Estimates for ideal, clean interfaces

hexagonal Ru7B3(0001)/B2 PrMg(100) junction by surrogate r2SCAN+rVV10 -> work of separation 4.14 J/m²
Cmcm YGe(010) on P4/mmm CoPt(101) by surrogate r2SCAN+rVV10 -> work of separation 3.21 J/m²
hexagonal Ru7B3(11-20)/cubic Mg2Sn(110) junction by surrogate r2SCAN+rVV10 (remark: this method failed a lab check: work of separation) -> work of separation 3.18 J/m²
hexagonal CuS(0001)/hexagonal ZnO(0001)B junction by surrogate r2SCAN+rVV10 (remark: this method failed a lab check: work of separation) -> work of separation 1.44 J/m²